At the ML-r²SCAN level, Ti3W2B4N3 [P-6m2] shows a cohesive energy of 6.85 eV/atom.

At the ML-r²SCAN+rVV10 level, orthorhombic Ca3Se [Imma] shows an absorption of a small sphere in water (700 to 1350 nm) of 12.6 μm²/μm³.